Approximate values: calculated results with some random noise added.

Approximate r2SCAN+rVV10 with HSE06 band edges puts the ΔEc (PrAlO₃ relative to WS₂) for R-3c PrAlO3(0001) on P63/mmc WS2(0001) (remark: 4f levels left out) at about 2.14 eV.
Approximate r2SCAN+rVV10 with HSE06 band edges ΔEc (MoSe₂ relative to Cu₂HgSiTe₄) for P6₃/mmc MoSe₂ (0001)/I-42m Cu₂HgSiTe₄ (110): about -0.3 eV.
The approximate r2SCAN+rVV10 with HSE06 band edges number for the ΔEc (AlSb relative to YNiSb) of F-43m AlSb (110)/F-43m YNiSb (110) is 0.7 eV.
Turning to P4/nmm BaHBr (001)/R-3m YOF (0001), the approximate r2SCAN+rVV10 with HSE06 band edges ΔEc (BaHBr relative to YOF) amounts to -0.3 eV.
In this work, the ΔEc (ZnS relative to Ag₂ZnSiS₄) for P6₃mc ZnS (10-10)/Pc Ag₂ZnSiS₄ (010) at the approximate r2SCAN+rVV10 with HSE06 band edges level is about -0.26 eV.
When Fm-3m LuN (100)/P6₃/m AcBr₃ (11-20) is treated with approximate r2SCAN+rVV10 with HSE06 band edges, the ΔEc (LuN relative to AcBr₃) is about -0.18 eV.
